Values estimated by a neural network (not calculations).

We ran ML-DFT-HSE06 on La2Ge15P2S (No. 115) and found that its estimated least direct gap is 0.67 eV.

We ran ML-DFT-HSE06 on RbCoBr3 (No. 221) and found that its estimated least direct gap is 3.35 eV.

When Na2Sr(NO3)F3 (Pbca) is calculated with ML-DFT-HSE06, the estimated least direct gap is 5.94 eV.

We ran ML-DFT-HSE06 on BaCr2O4 (No. 141) and found that its estimated least direct gap is 3.79 eV.

When DyInI3Br (P21/c) is calculated with ML-DFT-HSE06 (remark: 4f levels left out), the estimated least direct gap is 3.06 eV.

We ran ML-r2SCAN+rVV10 on Rb2ThI6 (No. 225) and found that its estimated least direct gap is 3.29 eV.

When La8Ge5ON14 (No. 2) is calculated with ML-DFT-r2SCAN, the estimated least direct gap is 2.76 eV.

We ran ML-r2SCAN+rVV10 on CaCrO(PO4) (No. 15) and found that its estimated least direct gap is 2.13 eV.

When Rb3Sr(AsO4)2 (No. 12) is calculated with ML-DFT-r2SCAN, the estimated least direct gap is 0.64 eV.

We ran ML-DFT-r2SCAN on BeHf4Zr2Cl12 (No. 2) and found that its estimated least direct gap is 1.10 eV.

We ran ML-DFT-HSE06 on LaSc3S6 (No. 11) and found that its estimated least direct gap is 1.64 eV.

We ran ML-r2SCAN+rVV10 on Pb2SeO5 (P-1) and found that its estimated least direct gap is 3.61 eV.